Predictions of a model fitted to DFT for materials that may not exist (not simulated directly):

ML-r²SCAN run on SnCs2S3 (C2/c, no. 15) (remark: without LO-TO splitting) finished: ω_max(Γ) = 390 1/cm
ML-r²SCAN run on NiFe8S8 (Fmmm, no. 69) finished: E_f = -0.47 eV per atom
ML-r2SCAN with HSE06's shift run on non-crystalline 69.5SiO2–22B2O3–8.5CaO (mol%) (remark: a learned potential made the glass; this method failed a lab check) finished: estimated Tauc gap energy E_T = 7.54 eV
ML-r2SCAN+rVV10 run on C2/m BiS2(10-1) on P3121 IrGe4(0001) (remark: this method failed a lab check) finished: work of separation per unit area = 1.42 J m-2
ML-r2SCAN+rVV10 with HSE06 band edges run on F-43m CdSe(110) on F-43m CdSe(110), fit 2 finished: hole barrier from the film into the substrate = 0.05 eV
ML-r²SCAN run on Cu9Mg2Ca (P63/mmc, no. 194) finished: shear modulus μ = 44.9 GPa
ML-r2SCAN+U and HSE06 run on PdCrF6 (P-1, no. 2) finished: ε_∞ = 3.52
ML-r²SCAN run on crystalline Ti3WN4 on amorphous HfO2 (remark: a learned potential made the glass) finished: work of separation W_sep without relaxation = 2.03 J m-2
ML-r2SCAN+rVV10 with HSE06 band edges run on Zn4TeSe3 (R3m), N on Te's site, in the growth that favours it most (remark: further charges may be stable) finished: formation energy ΔE_f with the Fermi level at the center of the bandgap = 0.96 eV
ML-r²SCAN run on LaBaB12 (Fm-3m, no. 225) finished: bulk resistivity at room temperature = 9.5 μΩ-cm
ML-HSE06 run on ZnSr2Te3 (Pnma, no. 62), (001)-oriented surface, from the bulk band edges finished: ionization energy = 4.97 eV
ML-GW (G0W0 from r2SCAN) run on In2SiCl6 (Fm-3m, no. 225) finished: estimated bandgap energy = 4.65 eV
ML-r2SCAN+rVV10 on a learned potential's paths run on YPS3 (Pnma, no. 62), vacancy-mediated Y self-diffusion, ion charge: 3, path: the easiest finished: diffusion barrier = 1.34 eV
ML-r²SCAN run on Mo6GeSi (Pm-3, no. 200), (211)-oriented surface finished: work function φ = 4.24 eV
ML-r2SCAN+rVV10 with HSE06 band edges run on P63mc ZnO(11-20) on P4mm BaTiO3(110) finished: hole barrier from ZnO into BaTiO3 = 0.37 eV
ML-PBEsol run on Ca6GeSi2 (Immm, no. 71) finished: bulk resistivity at room temperature = 101 μΩ-cm